These calculated values have been blurred a little, so none is exact

With approximate HSE06, we obtain for the Si-on-As substitution and the C-on-As substitution side by side in zinc-blende GaAs a complex binding energy with E_F at the conduction band's bottom of -0.28 eV.
Calculations on Zn on Si's site next to interstitial Cr in silicon with approximate HSE06 yield a E_C − ε(0/-1) of 0.3 eV.
Calculations on Pt on interstitial sites in charge state 0 in germanium with approximate r2SCAN yield a kinetic barrier to long-range diffusion (in all three dimensions) of 0.91 eV.
With approximate HSE06, we obtain for C on O's site next to Sn on In's site in bixbyite In2O3 (remark: C_O–Sn_In(+7) has rearranged away from the named sites; C_O–Sn_In(+7) may not be converged; C_O–Sn_In(+5) may not be converged) a +7/+5 level, VBM-referenced of 0.28 eV.
Calculations on C on N's site next to interstitial O in β-Si3N4 with approximate HSE06 yield a E(+1/0) − E_VBM of 1.41 eV.
With approximate HSE06, we obtain for P on Si's site next to P on Si's site in sinoite (Si2N2O) a transition level below conduction band (0/-2) of 1.03 eV.
Calculations on the Ti vacancy in the first coordination shell of a vacant O site in tetragonal SrTiO3 with approximate HSE06 (remark: sensitive to the host's soft mode; the perfect host can distort, which the reference lacks; the host may rearrange around v_O–v_Ti(+1); the host may rearrange around v_Ti(-1); v_Ti can rearrange into a lower defect) yield a binding energy (positive if they attract) (v_O(+2) + v_Ti(-1) → v_O–v_Ti(+1)) of 1.42 eV.
With approximate HSE06, we obtain for Mg on the Ti site in anatase TiO2 (remark: the host may rearrange around Mg_Ti(+2); the host may rearrange around Mg_Ti(+1)) a ε(+2/+1) above the valence band maximum of 0.77 eV.